Machine-learning estimates, not calculations

When the Na_Zn-Ni_i pair in wurtzite ZnO is calculated with ML-estimated HSE06, the binding energy with the Fermi level at the conduction band's bottom is 0.62 eV. When the Si_C-Li_i complex in C (Fd-3m) is calculated with ML-predicted HSE06, the binding energy, neutral complex from neutral partners is 0.49 eV. We ran ML-predicted HSE06 on La in place of one Ce atom next to a Re_Ce substitution in fluorite CeO2 and found that its binding energy, neutral complex from neutral partners is 2.85 eV. When the Ba_In-Li_In pair in bixbyite In2O3 (Ia-3) is calculated with ML-HSE06, the binding energy for Ba_In(-1) + Li_In(0) → Ba_In–Li_In(-1) is 1.32 eV. When a complex of a Ca atom occupying a Ga site and K on the Ga site in wurtzite GaN (P63mc) is calculated with ML-predicted HSE06, the binding energy of the complex formed via Ca_Ga(0) + K_Ga(+1) → Ca_Ga–K_Ga(+1) is 0.97 eV. When interstitial Cr next to interstitial Cu in wurtzite BeO (P63mc) is calculated with surrogate HSE06, the binding energy for Cr_i(+1) + Cu_i(+1) → Cr_i–Cu_i(+2) is -0.14 eV. We ran estimated HSE06 on F on N's site next to In on Si's site in orthorhombic Si2N2O and found that its complex binding energy, F_N(-2) + In_Si(-1) → F_N–In_Si(-3) is -0.29 eV. When Sn on W's site next to interstitial vanadium (V, which isn't a vacancy) in 2H-WSe2 (P63/mmc) is calculated with ML-estimated HSE06, the binding energy of the complex (> 0 is attractive) for (Sn$_{\mathrm{W}}$–vanadium$_{\mathrm{i}}$)$^{+1}$ from Sn$_{\mathrm{W}}^{-1}$ + vanadium$_{\mathrm{i}}^{+2}$ is 1.13 eV.